Crystal	Theory	Remark	Formation energy [eV/atom]
amorphous In39Sb23Si38	ML-r²SCAN+rVV10	a learned potential made the glass	0.0
a-P0.41Zr0.27Ta0.19Al0.13O2.235	ML-r²SCAN+rVV10	a learned potential made the glass	-3.0
amorphous B55Nb27Ti18 oxide	ML-r²SCAN+rVV10	a learned potential made the glass	-2.7
a-Y0.46B0.54 (2.316 g/cm3)	ML-r²SCAN+rVV10	a learned potential made the glass	-0.2
amorphous B76H16Ni8 at 2.274 g/cm³	ML-r²SCAN+rVV10	a learned potential made the glass	0.1
Ni0.53Ta0.21W0.06P0.2 amorphous alloy	ML-r²SCAN	a learned potential made the glass	-0.3
amorphous Si96Hf4 oxynitride with 53% N	ML-r²SCAN+rVV10	a learned potential made the glass	-1.9
a-Si0.72Al0.15Zn0.13O1.795	ML-r²SCAN+rVV10	a learned potential made the glass	-2.8
amorphous Al35Si32B28Zn5 oxide	ML-r²SCAN+rVV10	a learned potential made the glass	-2.9
amorphous Si58Bi32Al10 oxide	ML-r²SCAN+rVV10	a learned potential made the glass	-2.5
a-Si0.75Li0.14Na0.11O1.625	ML-r²SCAN+rVV10	a learned potential made the glass	-2.9
a-SiAlZrOxNy (Si:Al:Zr = 79:12:9, O:N = 73:27)	ML-r²SCAN+rVV10	a learned potential made the glass	-2.5
a-Ta0.03C0.97 (2.103 g/cm3)	ML-r²SCAN+rVV10	a learned potential made the glass	0.5
a-B0.72Si0.18Y0.1O1.59	ML-r²SCAN+rVV10	a learned potential made the glass	-2.8
a-In0.04Te0.18Se0.78	ML-r²SCAN+rVV10	a learned potential made the glass	0.1
a-Hf0.67Ta0.33O2.165	ML-r²SCAN+rVV10	a learned potential made the glass	-3.5
amorphous In69Mg31 oxide	ML-r²SCAN+rVV10	a learned potential made the glass	-2.1
Co0.69Zr0.1Mo0.07Si0.14 amorphous alloy	ML-r²SCAN	a learned potential made the glass	-0.1
amorphous Sb72Ga28 oxide	ML-r²SCAN+rVV10	a learned potential made the glass	-1.6
Co0.59Hf0.12P0.29 amorphous alloy	ML-r²SCAN	a learned potential made the glass	-0.4
a-Al0.4W0.31Hf0.29O2.11	ML-r²SCAN+rVV10	a learned potential made the glass	-3.0
amorphous Si75Ti10La8Ni7 oxide	ML-r²SCAN+rVV10	a learned potential made the glass	-3.0
a-Sb0.47Te0.17S0.36	ML-r²SCAN+rVV10	a learned potential made the glass	-0.1
a-Ti0.66Bi0.34O1.83	ML-r²SCAN+rVV10	a learned potential made the glass	-2.7